Formula & Method & Remark & Work of separation [J m⁻²] \\
\hline
Ag$_2$BaGeS$_4$ (001) (I-42m)/Si (100) (Fd-3m) junction & ML-r2SCAN+rVV10 & this method failed a lab check & 1.26 \\
P21/c Pt5Se4(001) on Fm-3m Cs2ZrCl6(110) & ML-r2SCAN+rVV10 & this method failed a lab check & 0.25 \\